Machine-learning estimates, not calculations

## o-HfO2 in No. 29, P–Al defect pair (P_Hf–Al_Hf)
surrogate hybrid DFT (HSE06) results
binding energy for (Al_Hf-P_Hf)′′ formed from Al_Hf′ + P_Hf′ (positive means attraction): 0.32 eV

## wurtzite BeO in No. 186, N–C defect pair (N_O–C_O)
surrogate hybrid DFT (HSE06) results
binding energy for (C_O-N_O)^{•} formed from C_O^{•} + N_O^{×} (positive means attraction): 3.14 eV

## 2H-MoS2, H–Sr defect pair (H_i–Sr_Mo)
ML-predicted hybrid DFT (HSE06) results
binding energy for EF at the VBM (positive means attraction): 0.84 eV

## α-quartz SiO2 in No. 154, S–Ca defect pair (S_O–Ca_Si)
ML-predicted hybrid DFT (HSE06) results
binding energy for (Ca_Si-S_O)′′ formed from Ca_Si′′ + S_O^{×} (positive means attraction): 0.66 eV

## CuAu-I ordered InGaAs2 in P-4m2, Hf on Ga's site next to Zr on Ga's site, an ordered alloy
surrogate hybrid DFT (HSE06) results
binding energy for EF at midgap (positive means attraction): -0.2 eV

## CdTe, Ta–C defect pair (Ta_Cd–C_Cd)
ML-estimated hybrid DFT (HSE06) results
binding energy for EF at the CBM (positive means attraction): 0.28 eV

## ZnGaInO4 in No. 10, Sb–Ge defect pair (Sb_In–Ge_In), an ordered alloy
surrogate hybrid DFT (HSE06) results
binding energy for EF at the VBM (positive means attraction): -0.6 eV

## antiferrodistortive TiSrO3, C–Si defect pair (C_i–Si_Ti)
surrogate hybrid DFT (HSE06) results
binding energy for (Si_Ti-C_i)′ formed from Si_Ti^{×} + C_i′ (positive means attraction): 0.38 eV

## ceria (cerium(IV) oxide), complex of titanium at the cerium position and germanium at the cerium position
estimated hybrid DFT (HSE06) results
binding energy for (Ge_Ce-Ti_Ce)′′′ formed from Ge_Ce′′ + Ti_Ce′ (positive means attraction): 0.06 eV

## Ge, Pd–N defect pair (Pd_Ge–N_Ge)
surrogate hybrid DFT (HSE06) results
binding energy for neutral defects (positive means attraction): 1.32 eV

## anatase TiO2 in No. 141, F–Mo defect pair (F_i–Mo_Ti)
estimated hybrid DFT (HSE06) results
binding energy for (Mo_Ti-F_i)′ formed from Mo_Ti^{×} + F_i′ (positive means attraction): 0.06 eV

## AlAs, Mg–Be defect pair (Mg_Al–Be_Al)
estimated hybrid DFT (HSE06) results
binding energy for (Be_Al-Mg_Al)′′ formed from Be_Al′ + Mg_Al′ (positive means attraction): -0.35 eV